Fr2Mg3GeSb2P2 (Pnma) was studied in ML-r2SCAN meta-GGA, where its low-frequency dielectric constant equals 12.3.

Within ML-r2SCAN meta-GGA, AcAlN2 (P21/c) is found to have a low-frequency dielectric constant of 29.3.

Within ML-r2SCAN meta-GGA, CsLaF4 (Pnma) is found to have a low-frequency dielectric constant of 9.7.

ordered Cd0.5Hg0.5Te (I-42d) was studied in ML-r²SCAN and r²SCAN+rVV10, where its low-frequency dielectric constant equals 16.0.

Within ML-r²SCANh, CaZnIn4Ge2N8 (Pc) is found to have a low-frequency dielectric constant of 11.4.

Within ML-r2SCAN meta-GGA, CdGa4As4S (R3m) is found to have a low-frequency dielectric constant of 12.9.

Within ML-HSE06 hybrid DFT, LiNbO2 (P63/mmc) is found to have a low-frequency dielectric constant of 14.5.

Within ML-r2SCAN meta-GGA, Ca7Sn16WO32 (P1) is found to have a low-frequency dielectric constant of 15.4.

Within ML-r²SCAN and r²SCAN+rVV10, HgZnSeTe (P-1) is found to have a low-frequency dielectric constant of 15.6.

Sr2LaY3Sn2O12 (P-1) was studied in ML-r²SCANh, where its low-frequency dielectric constant equals 19.9.

Ca2(AlO3)I (P21/c) was studied in ML-r2SCAN meta-GGA, where its low-frequency dielectric constant equals 9.5.

Be8Al8MoSi7N24 (P1) was studied in ML-r2SCAN meta-GGA, where its low-frequency dielectric constant equals 9.1.

SrThP2 (I41/amd) was studied in ML-r²SCAN+rVV10, where its low-frequency dielectric constant equals 31.9.

Within ML-r²SCAN and r²SCAN+rVV10, Hg3BeS4 (P31) is found to have a low-frequency dielectric constant of 18.5.

Within ML-HSE06 hybrid DFT, Ti3TeO8 (P2/c) is found to have a low-frequency dielectric constant of 51.1.

Within ML-r²SCAN and r²SCAN+rVV10, C6H15BrN3NaCr3 (P31c) is found to have a low-frequency dielectric constant of 4.49.

Within ML-r2SCAN meta-GGA, NaGaWO5 (C2/c) is found to have a low-frequency dielectric constant of 32.5.

Cd3SeS2 (P21/m) was studied in ML-r²SCAN+rVV10 and PBEsol, where its low-frequency dielectric constant equals 11.3.

Within ML-r²SCAN and r²SCAN+rVV10, Ag2TiF6 (R-3) is found to have a low-frequency dielectric constant of 8.6.

Ca15Mg3Ag7Bi7S32 (P-1) was studied in ML-r²SCAN and r²SCAN+rVV10, where its low-frequency dielectric constant equals 32.3.

Within ML-r²SCAN+rVV10 and HSE06, Ga3Te2Se (Cmcm) is found to have a low-frequency dielectric constant of 9.7.

Cu2MnSiTe4 (I-42m) was studied in ML-r²SCAN+rVV10 and PBEsol+U, where its low-frequency dielectric constant equals 12.8.

Within ML-PBEsol+U, Mg2P2O7 (C2/m) is found to have a low-frequency dielectric constant of 8.9.

Within ML-r²SCAN and r²SCAN+rVV10, Cd4MgSe5 (R3m) is found to have a low-frequency dielectric constant of 9.0.